Estimates for ideal, clean interfaces

compound  theory  remark  W$_{sep}$ [J m⁻²]
SrN$_6$(011) on CaCl$_2$(010)  surrogate r2SCAN+rVV10  -  0.64
TaN(10$\bar{1}$0) (P$\bar{6}$m2) on NiSb(10$\bar{1}$1)  surrogate r2SCAN+rVV10  -  1.7
ZnGeP$_2$(110) on Ca$_2$Ta$_2$O$_7$(110)  surrogate r2SCAN+rVV10  -  0.8
Ni$_3$Sn$_4$(001) on YbIn(110)  surrogate r2SCAN+rVV10  -  2.07
GdSb(100) on Au(100)  surrogate r2SCAN+rVV10  -  1.81
CaI$_2$(0001) on Sn$_2$S$_3$(001)  surrogate r2SCAN+rVV10  -  0.16
NiB(010) on TiB$_2$(10$\bar{1}$2)  surrogate r2SCAN+rVV10  -  3.82
Cu$_2$HgSiS$_4$(010) on CaMg$_2$As$_2$(0001)  surrogate r2SCAN+rVV10  -  0.56
LaTe(100) on MgAu(110)  surrogate r2SCAN+rVV10  -  1.28
P63/mmc Zr(0001) on Pm-3m NiAl(110)  surrogate r2SCAN+rVV10  -  3.76
Pm-3m YB6(110) on P213 RuSi(110)  surrogate r2SCAN+rVV10  this method failed a lab check: work of separation  2.96
Sr(111) on V-ended V3Si(001) (A15 structure)  surrogate r2SCAN+rVV10  this method has passed no lab check, and failed one on pairs that react  1.62